compound  space group  case  functional  remark  result
Cd₂Hf₂ON₃  R3̄m  -  ML-r2SCAN  -  total density of states (TDOS) at EF 0.115 per eV per atom
Zr₃Ni₄Ga₂  R32  -  ML-r2SCAN  -  imaginary part of the interband dielectric function at 0.5 eV 71
Rh₃₁Sb  Pm3̄m  -  ML-r2SCAN  -  position of the reflectivity dip 420 nm
Sr4GeAs4  P42/nmc  -  ML-r2SCAN+rVV10 shifted to the HSE06 gap  -  energy at which direct absorption first reaches 1 per micrometre 1.30 eV
Ni₅Te  Cmmm  -  ML-r2SCAN  -  Poisson's coefficient ν 0.329
NaLi₂BN₂  I4/mmm  -  ML-r2SCAN  -  density of states effective mass of holes 4.0 m_e
Cd₄TiAs₅  I4/m  -  ML-r2SCAN  -  unscreened plasma energy of the conduction electrons 3.56 eV
a-Al₂O₃-HfO₂-Ta₂O₅ (27.7 mol% Al₂O₃ and 18.2 mol% Ta₂O₅, balance HfO₂)  -  -  ML-r2SCAN+rVV10  a learned potential made the glass  average bond length d_avg 1.980 Å
Na2SbB3O8  P-1  at 300 K  ML-r2SCAN  -  90% thermal conductivity accumulation frequency 230 cm^-1
Ge₄Sb₂Te₇  R3̄m  Ge self-interstitial (Geᵢ), in the growth regime where the defect forms most readily  ML-r2SCAN with HSE06 band edges  further charges may be stable  defect formation energy at the valence band maximum (q = +1) 1.65 eV
C₁₆H₁₆P₂O₄  P1̄  -  ML-r2SCAN with spin–orbit coupling  -  spin-orbit-induced spin splitting in the valence band 0.00 meV
HfRu5Mn4  P4/mmm  -  ML-r2SCAN  -  unscreened plasma energy of the conduction electrons 4.07 eV
LaPd2Si6  Immm  -  ML-r2SCAN  -  imaginary part of the interband dielectric function at 0.75 eV 38.0
Co₃Cu₅In₁₆  P6̄2m  -  ML-r2SCAN  -  ratio of absorption cross-section to particle volume for a small sphere suspended in water at wavelengths of 700 to 1350 nm 2.92 μm²/μm³
SmHgIO₆  P312  -  ML-r2SCAN  -  electron effective mass me* along the c direction 0.50 m_e
La₃YO  P6₃/mmc  -  ML-r2SCAN+rVV10  -  imaginary part of the interband dielectric function at 0.5 eV 77